# Machine-learning estimates for real and hypothetical materials

Calculations on the (001) facet of AgVO3 (silver vanadium trioxide) (#11) (from the bulk band edges) with ML-DFT (r2SCAN) yield an ionization energy of 6.48 eV.
Calculations on the Cd0.9375Mg0.0625S/Zn0.5Mg0.5Se heterojunction grown on MgSe(001) with ML-HSE06 + spin-orbit coupling (remark: this method failed a lab check) yield a valence-band edge of the first layer above that of the second layer of -0.25 eV.
Calculations on CdCrO4 (cadmium(II) chromate) (#15) with ML-r2SCAN+U+rVV10 yield a G-modulus of 29.0 GPa.
Calculations on InP(100) [F-43m] covered by Pt(100) [Fm-3m], fit 2 with ML-r2SCAN+rVV10 (remark: this method failed a lab check) yield an interfacial work of separation of 3.88 J m⁻².
Calculations on TlBiS2 (thallium bismuth disulfide) (#9) with ML-r2SCAN+rVV10 yield a formation energy from the elements of -0.45 eV atom⁻¹.
Calculations on Hf4 Pd1 Zn1 (#65) with ML-DFT (r2SCAN) yield a B0 of 131 GPa.
With ML-r2SCAN+rVV10, we obtain for 1L-InSe supported on Re(0001) an unrelaxed W_sep of 2.33 J m⁻².
With ML-DFT (r2SCAN), we obtain for Al1 Ir1 Mg1 Rh1 (#99) an unscreened plasma frequency of 6.18 eV.
With ML-r2SCAN+rVV10, we obtain for Pb1 S4 Sn1 Te4 Zr2 (#4) an average electron effective mass of 0.54 m_e.
With ML-DFT-PBEsol, we obtain for the Co4 Ge2 Sc1(201) surface (#136) a vacuum work function of 4.48 eV.
With ML-r2SCAN+rVV10 with HSE06 band edges, we obtain for BaMgF4(010) [Cmc2_1] with a PtGe(101) [Pnma] overlayer (remark: this method failed a lab check) an electron barrier height of 3.85 eV.
With ML-GW (G₀W₀@r2SCAN), we obtain for ordered ZnTe0.5S0.5 (#122) a predicted bandgap energy of 2.86 eV.